Every entry in this file is a machine-learned estimate of what the listed functional would return, not a calculated or measured result. Some random noise has been added.

ML-HSE06 | the 1NN complex of Hf on the B sublattice with substitutional Ca on the B site in cubic BN | pair binding energy (energy of the isolated neutral defects minus that of the neutral pair) | 3.9 eV
With ML-HSE06, the stepwise interstitial binding energy for a vacancy with two B on neighbouring lattice sites in Ge after capturing the vanadium interstitial (remark: all defects neutral) is about 4.2 eV.
The ML-r2SCAN+rVV10 prediction for the relaxed separation energy per unit area of MoO2(010) (tugarinovite structure) covered first with C at a coverage of 0.20 ML and then with Nb(110) (remark: this method has passed no lab check, and failed one on pairs that react) is 3.0 J/m2.
For one Au atom in an interstitial position at the buried interface of VB-covered Ge(001) (remark: an idealized interface), we find the ML-r2SCAN segregation energy (minimum dopant energy over interface sites minus its energy within the semiconductor) to be -2.47 eV.
The entry for interstitial Ta at the interface between Er5Si3 (Mn5Si3 type) and Si(001) (remark: an idealized interface) records the ML-r2SCAN segregation energy (minimum dopant energy over interface sites minus its energy within the semiconductor) as about -2.0 eV.
The ML-HSE06 defect binding energy (pair and separate parts all uncharged, positive means bound) for the 1NN complex of Sn substituting for Ga with substitutional Ru on the Ga site in zinc-blende GaP is 0.6 eV.
At the ML-HSE06 level, the binding energy (drop in energy from two distant neutral defects to one neutral pair) for an interstitial Zr atom next to C at a site normally held by As in InGaAs2 is 1.38 eV.
Entry for Rh(111) in contact with YF3(010) (β-YF3 structure) across an interface containing a sheet density of 1.3e15 B atoms per cm² (remark: not checked against measurements): ML-r2SCAN relaxed interfacial work of separation = 0.1 J/m².
In the ML-HSE06 description of the vacancy-centred Al3AsV cluster in silicon (remark: all defects neutral), the overall binding energy is 5.0 eV.
Turning to a single N interstitial paired with H at an interstitial site at nearest-neighbour distance in In0.5Ga0.5As, with In and Ga in alternate (001) planes (the real alloy is mostly random) (remark: all defects neutral), the ML-HSE06 defect-defect binding energy amounts to 2.9 eV.
